Estimates for ideal, clean interfaces

{"formula": "LaNi2(100) (Fd-3m)/Tm(10-10) (P63/mmc)", "xc": "estimated r2SCAN+rVV10", "work of separation per unit area [J/m²]": 2.79}
{"formula": "CuSe2(101) (Pnnm)/HoTe(100) (Fm-3m)", "xc": "estimated r2SCAN+rVV10", "work of separation per unit area [J/m²]": 1.39}
{"formula": "P-62m TaN(10-10) on Fm-3m Tl2PtCl6(111)", "xc": "estimated r2SCAN+rVV10", "remark": "this method failed a lab check: work of separation", "work of separation per unit area [J/m²]": 2.01}
{"formula": "Pbcn Mo2C(010) on Pnma SrCaSn(100)", "xc": "estimated r2SCAN+rVV10", "remark": "this method failed a lab check: work of separation", "work of separation per unit area [J/m²]": 1.98}
{"formula": "Ge4As2Te7(0001) (R-3m)/Cs2P3(111) (Fmmm)", "xc": "estimated r2SCAN+rVV10", "work of separation per unit area [J/m²]": 0.3}
{"formula": "W(110) on Mo2N(100) (anti-anatase structure)", "xc": "estimated r2SCAN+rVV10", "remark": "this method has passed no lab check, and failed one on pairs that react", "interface separation energy [J/m²]": 4.47}
{"formula": "Mg(0001) on HfN(001) (rock salt structure)", "xc": "estimated r2SCAN+rVV10", "remark": "this method has passed no lab check, and failed one on pairs that react", "interface separation energy [J/m²]": 1.41}
{"formula": "Ir(111) (Fm-3m)/AgInSe2(101) (I-42d)", "xc": "estimated r2SCAN+rVV10", "remark": "this method failed a lab check: work of separation", "work of separation per unit area [J/m²]": 2.18}
{"formula": "HoNiSb(110) (F-43m)/CoF2(100) (P42/mnm)", "xc": "estimated r2SCAN+rVV10", "work of separation per unit area [J/m²]": 1.54}
{"formula": "R-3m PdCoO2(0001) on F-43m BeS(110)", "xc": "estimated r2SCAN+rVV10", "remark": "this method failed a lab check: work of separation", "work of separation per unit area [J/m²]": 2.18}
{"formula": "Fdd2 Ba3P4(010) on P42/mmc PtS(110)", "xc": "estimated r2SCAN+rVV10", "work of separation per unit area [J/m²]": 1.64}
{"formula": "K(110)/NiSi2(110)", "xc": "estimated r2SCAN+rVV10", "remark": "this method has passed no lab check, and failed one on pairs that react", "interface separation energy [J/m²]": 1.15}
{"formula": "TaRu(101) (P4/mmm)/SrNbO3(010) (Pnma)", "xc": "estimated r2SCAN+rVV10", "work of separation per unit area [J/m²]": 2.8}
{"formula": "Cu2O(110) (Pn-3m)/PtS(101) (P42/mmc)", "xc": "estimated r2SCAN+rVV10", "work of separation per unit area [J/m²]": 1.41}
{"formula": "Sr(10-10) (P63/mmc)/LaSeF(0001) (P63/mmc)", "xc": "estimated r2SCAN+rVV10", "remark": "this method failed a lab check: work of separation", "work of separation per unit area [J/m²]": 1.42}
{"formula": "YbPd(110) (Pm-3m)/Nb2B3(010) (Cmcm)", "xc": "estimated r2SCAN+rVV10", "work of separation per unit area [J/m²]": 2.61}